Estimates, from a fitted model

Columns: ML-estimated characteristic Debye temperature [kelvin]; ML-estimated average atomic volume [Å³/atom]; ML-estimated total thermal conductivity [W/(cm K)]
InLiPd2: 251, 15.2, 1.05
BaIn2Mn (Cmcm): 186, 28, 0.0201
OTi6W6: 358, 15.4, 0.175
F4FeMg: 509, 11.7, 0.0353
Al2GdSi4: 411, 19.3, 0.168
Ca2F2OSb2Ti2: 284, 18.4, 0.0174
Co2NiSe: 316, 12.9, 0.077
SSi2: 408, 20, 0.173
Ag9As7Be2Mn3: 203, 17.6, 0.0188
Zr5Ge2.82Ru0.18 (P63/mcm): 357, 19.5, 0.103
Ag9CeIn2: 195, 19.3, 0.227
GaPt1.125Co0.125Sb: 249, 19.6, 0.0269
Pr4Si3: 261, 26, 0.0139
MoPdF6: 254, 14.1, 0.0268
HNb: 441, 10.2, 0.481
Zr5Ge2.2Ru0.8: 314, 19.5, 0.073
ZrRh2: 330, 16.0, 0.125
Pt0.3Au0.7MnSb: 179, 21, 0.093
Na4LaAs2: 268, 25, 0.0134
NaCo2As2: 254, 16.6, 0.130
Ge3P2Pt: 382, 18.0, 0.058
GdI7Ni2Ta: 130, 32, 0.0070
BiNbNi2 (Fm-3m): 186, 15.4, 0.105
K3O6SbZn2: 377, 14.2, 0.0189